Estimated by a model fitted to DFT

Compound	Functional	Remark	Result
Al(001) on V2C(110) (ζ-Fe2N structure)	ML-estimated r2SCAN+rVV10	this method has passed no lab check, and failed one on pairs that react	ideal work of separation (W_sep) 3.84 J/m²
film of HoHg(110) (Pm-3m) on Bi4Ge3O12(110) (I-43d)	ML-estimated r2SCAN+rVV10	this method failed a lab check: work of separation	separation work 2.88 J/m²
film of CaTi2O4(010) (Cmcm) on WP2(010) (Cmc2_1)	ML-estimated r2SCAN+rVV10	-	separation work 1.95 J/m²
film of Nb21S8(100) (I4/m) on NbAs2(10-1) (C2/m)	ML-estimated r2SCAN+rVV10	-	separation work 2.56 J/m²
I41/amd YSi2(001) on Pm-3m PrHg(111)	ML-estimated r2SCAN+rVV10	-	separation work 2.01 J/m²
Im-3m V(110) on F-43m CdSe(100)	ML-estimated r2SCAN+rVV10	this method failed a lab check: work of separation	separation work 2.49 J/m²
film of K3AuO(110) (Pm-3m) on K2Se3(100) (Cmc2_1)	ML-estimated r2SCAN+rVV10	-	separation work 0.61 J/m²
film of Ru(10-10) (P6_3/mmc) on RbSmSe2(10-14) (R-3m)	ML-estimated r2SCAN+rVV10	this method failed a lab check: work of separation	separation work 1.76 J/m²
film of Rh(110) (Fm-3m) on TbZn(100) (Pm-3m)	ML-estimated r2SCAN+rVV10	-	separation work 4.82 J/m²
film of LaCuO2(01-12) (R-3m) on CuGaS2(110) (I-42d)	ML-estimated r2SCAN+rVV10	-	separation work 0.61 J/m²
film of Mg2Sn(111) (Fm-3m) on CdSe(10-10) (P6_3mc)	ML-estimated r2SCAN+rVV10	-	separation work 0.7 J/m²
P63/mmc Tm(10-10) on Pnma CaTiO3(010)	ML-estimated r2SCAN+rVV10	this method failed a lab check: work of separation	separation work 3.09 J/m²